Task: estimate the ML-HSE06 + spin-orbit coupling result for the HgxCd1−xS (x = 0.5)/InAs1−xPx (x = 0.125) heterojunction, coherently strained to (110)-oriented InP (remark: this method failed a lab check).
Answer: hole barrier from the first layer into the second layer -1.01 eV